Compound, Symmetry, Case, Functional, Remark, Result
KFe4Si12, R3m, (11-20) surface, ML-r²SCAN, -, specific surface energy 1.22 J/m²
amorphous Si51Mg33Ta16 oxide, -, -, an ML model of a learned potential, -, mass density (ρ) 3.52 g cm⁻³
Rb3LiWO5 (110), #2, -, ML-r²SCAN, -, ionization potential 3.79 eV
W40Ni35P14Ir11 glass, -, -, ML-r²SCAN, a learned potential made the glass; the modulus is about 15% above a fully relaxed glass's, elastic modulus (E) 186 GPa
Zn3CoFe8O16, #115, -, ML-r2SCAN+U, -, bulk elastic modulus 186 GPa
DyPdBi, F-43m, "Sb on Bi's site, in the growth that favours it most", ML-r2SCAN with HSE06 band edges, further charges may be stable, ΔHf (EF = E_VBM + Eg/2) -0.05 eV
Y2InSbO7, #14, -, ML-r²SCAN, -, mean κ_lat at 300 K with no phonon–isotope scattering (r2SCAN phonon BTE) 2.95 W m⁻¹ K⁻¹
"amorphous TiO2-TeO2-Ta2O5 (25.3 mol% TeO2 and 5.3 mol% Ta2O5, balance TiO2)", -, -, ML-r²SCAN, a learned potential made the glass, ΔE_form -2.41 eV/atom